ML-r²SCAN+D3 gives a-As₀.₅₆Se₀.₃₂Sb₀.₁₂ (remark: a learned potential made the glass) an estimated gap without tail states of 1.37 eV.
ML-r²SCAN+D3 predicts that a-S₀.₇₈Ge₀.₁₄Ga₀.₀₈ (remark: a learned potential made the glass) has an estimated gap without tail states of 2.04 eV.
ML-r²SCAN+D3 predicts that a-Se₀.₄₁Te₀.₃₁Si₀.₁₈Ge₀.₁ (remark: a learned potential made the glass) has an estimated gap without tail states of 1.46 eV.
ML-r²SCAN+D3 gives a-Se₀.₇₆Sb₀.₁₂Te₀.₁₂ (remark: a learned potential made the glass) an estimated gap without tail states of 1.12 eV.
ML-hybrid DFT (HSE06) gives a-Se₀.₄₄Te₀.₃₂Ge₀.₁₃Sb₀.₁₁ (remark: a learned potential made the glass) an estimated gap without tail states of 1.68 eV.
ML-hybrid DFT (HSE06) predicts that amorphous Si59Al31La10 oxynitride with 22% N (remark: a learned potential made the glass) has an estimated Eg including tail states of 4.57 eV.
ML-hybrid DFT (HSE06) gives amorphous As66Ti34 oxide (remark: a learned potential made the glass) an estimated Eg including tail states of 4.27 eV.
ML-hybrid DFT (HSE06) predicts that amorphous Al58Mg28Sb14 oxide (remark: a learned potential made the glass) has an estimated Eg including tail states of 4.50 eV.